# Estimates from a network trained on simulations for possibly hypothetical materials (not first-principles results)

Hf3N4 (P6_3/m), Nb atom occupying a Hf lattice site (NbHf) by ML-DFT (r2SCAN) (remark: further charges may be stable) -> trap level Et − Ev (0/-1) 2.58 eV
Ba3SiO5 (I4/mcm), O interstitial (O_i) by ML-hybrid DFT (HSE06) (remark: further charges may be stable) -> trap level Et − Ev (0/-1) 2.03 eV
HfO2 (P-3m1), Nb on Hf's site by ML-hybrid DFT (HSE06) (remark: further charges may be stable) -> trap level Et − Ev (0/-1) 4.63 eV
Ca4Al2Si2O11 (C2), Ir atom occupying a Si lattice site (IrSi) by ML-r²SCAN with HSE06 band edges (remark: further charges may be stable) -> trap level Et − Ev (0/-1) 3.37 eV
Ba3Nb2O2(PO4)4 (P-1), N atom occupying an O lattice site (NO) by ML-hybrid DFT (HSE06) (remark: further charges may be stable) -> trap level Et − Ev (0/-1) 2.00 eV
SrSn2Se3 (Immm), Al atom occupying a Sn lattice site (AlSn) by ML-r²SCAN+rVV10 with HSE06 band edges (remark: further charges may be stable) -> trap level Et − Ev (0/-1) 0.70 eV
SrMoO4 (I4_1/a), Sr antisite on the Mo site (SrMo) by ML-DD-RSH-CAM (remark: further charges may be stable) -> trap level Et − Ev (0/-1) 3.50 eV
YGaO3 (Pnma), Cr atom occupying a Ga lattice site (CrGa) by ML-hybrid DFT (HSE06) (remark: further charges may be stable) -> trap level Et − Ev (0/-1) 5.23 eV
YTaIr2Sb2 (P-3), Sb vacancy by ML-DD-RSH-CAM (remark: further charges may be stable) -> trap level Et − Ev (0/-1) 0.49 eV
BeZn3S4 (P-43m), S on Zn's site by ML-r²SCAN with HSE06 band edges (remark: further charges may be stable) -> trap level Et − Ev (0/-1) 2.06 eV
Ca2PtSnO6 (P2_1/c), Al atom occupying a Sn lattice site (AlSn) by ML-r²SCAN with HSE06 band edges (remark: further charges may be stable) -> trap level Et − Ev (0/-1) 0.43 eV
MgHf2O5 (Cmcm), Nb atom occupying a Hf lattice site (NbHf) by ML-hybrid DFT (HSE06) (remark: further charges may be stable) -> trap level Et − Ev (0/-1) 5.19 eV